Estimates, from a fitted model

For each compound: ML-estimated melting point T_m [K]; ML-estimated enthalpy of formation [eV/atom]
Ga2SnTe3: 922, -0.43
Ag3Ru2Br9: 623, -0.46
ytterbium disilicide: 1574, -0.55
Ag1 Al1 Ba2 Te4: 1360, -1.23
I4 Se1: 382, 0.03
Na2MgBr4: 806, -1.85
Fe10 Mo2 Tb1: 1553, -0.01
Ag1 Cr1 S6 Te2: 773, -0.24
Cl17 Co1 Ta3: 586, -1.42
Bi1 Na9 Te6: 1012, -0.88
Pt1 Tl1: 1234, -0.19
Ba1 Hg2: 923, -0.54
MnEu2O4: 1973, -3.01
arsenic pentachloride: 248, -0.59
orthorhombic Bi2 Sr1 (Cmcm, #63): 1034, -0.67
Ag1 Mn1 Si1: 1172, -0.08
Ba1 Pd2 Te4: 1143, -0.76
monoclinic platinum(IV) bromide (C2/c, #15): 510, -0.35
TeSCl2: 345, -0.34
Mg0.62Tm0.001Mo1.379O4: 1492, -2.24
Bi6Se7: 936, -0.30
Bi4 Sc6 Se15: 1443, -1.22
Ba1 O6 Ta3: 2279, -2.92
As2 Mg1: 1026, -0.41
I1 Mg2 N1: 1436, -1.02
RbCaBr3 (Cmcm): 951, -2.29
Rb9 Sb1 Se6: 962, -1.17
ZrFe: 1805, -0.19
Cd2 Yb1: 1012, -0.35